Machine-learning estimates, not calculations

| Compound | Symmetry | System | Method | Result |
|---|---|---|---|---|
| bixbyite In2O3 | Ia-3 | Y on In's site next to interstitial N | ML-HSE06 | complex binding energy (Y_In^{×} + N_i^{•} → (Y_In-N_i)^{•}, positive means attraction) 0.3 eV |
| wurtzite gallium nitride | - | nitrogen-on-gallium antisite defect paired with tin on the gallium site | estimated HSE06 | complex binding energy (N_Ga^{•} + Sn_Ga^{•} → (N_Ga-Sn_Ga)^{••}, positive means attraction) -0.19 eV |
| HfO2 | Pca21 | S on O's site next to W on Hf's site | ML-estimated HSE06 | complex binding energy (EF at midgap, positive means attraction) 0.84 eV |
| low quartz (silica) | - | calcium on the silicon site paired with germanium on the silicon site | ML-HSE06 | complex binding energy (Ca_Si^{••} + Ge_Si^{×} → (Ca_Si-Ge_Si)^{••}, positive means attraction) 0.32 eV |
| C | Fd-3m | Ag on C's site next to Cl on C's site | surrogate HSE06 | complex binding energy (EF at the CBM, positive means attraction) 3.66 eV |
| cuprite cuprous oxide | - | chlorine on the oxygen site paired with zirconium on the copper site | ML-estimated HSE06 | complex binding energy (Cl_O′ + Zr_Cu^{•} → (Cl_O-Zr_Cu)^{×}, positive means attraction) 0.85 eV |
| rutile germanium dioxide | - | gallium on the germanium site paired with zinc on the germanium site | ML-predicted HSE06 | complex binding energy (Ga_Ge^{×} + Zn_Ge^{•} → (Ga_Ge-Zn_Ge)^{•}, positive means attraction) 0.56 eV |
| HfZrO4 (HZO) | Pc | zirconium vacancy paired with a native oxygen interstitial, alloy with ordered site occupancy | ML-HSE06 | complex binding energy (Fermi level at the host's own trapped hole's level, positive means attraction) 2.4 eV |
| ZrSiO4 (zirconium silicate) | I41/amd | gallium on the silicon site paired with molybdenum on the zirconium site | ML-predicted HSE06 | complex binding energy (neutral pair from neutral constituents, positive means attraction) 3.37 eV |
| monoclinic zirconia | P21/c | gallium on the zirconium site paired with sulfur on the oxygen site | estimated HSE06 | complex binding energy (Ga_Zr′ + S_O^{••••} → (Ga_Zr-S_O)^{•••}, positive means attraction) 2.91 eV |
| zinc-blende GaP | F-43m | As on P's site next to Lu on Ga's site | ML-HSE06 | complex binding energy (As_P^{×} + Lu_Ga^{×} → (As_P-Lu_Ga)^{×}, positive means attraction) -0.05 eV |
| zinc-blende gallium arsenide | - | sulfur on the arsenic site paired with a potassium interstitial defect | estimated HSE06 | complex binding energy (EF at the VBM, positive means attraction) -0.36 eV |
| zinc-blende cadmium telluride | - | iodine on the tellurium site paired with indium on the cadmium site | ML-HSE06 | complex binding energy (I_Te^{•} + In_Cd^{•} + 2 e⁻ → (I_Te-In_Cd)^{×}, positive means attraction) -0.05 eV |
| rock-salt magnesium oxide | - | beryllium on the magnesium site paired with a sodium interstitial defect | ML-predicted HSE06 | complex binding energy (Be_Mg^{×} + Na_i^{•} → (Be_Mg-Na_i)^{•}, positive means attraction) 0.49 eV |
| h-BN | P63/mmc | Li on B's site next to Ti on B's site | estimated HSE06 | complex binding energy (Li_B′′ + Ti_B^{•} → (Li_B-Ti_B)′, positive means attraction) 2.66 eV |
| CaF2 | Fm-3m | Ti on Ca's site next to interstitial F | ML-predicted HSE06 | complex binding energy (Ti_Ca^{•} + F_i′ → (Ti_Ca-F_i)^{×}, positive means attraction) 0.9 eV |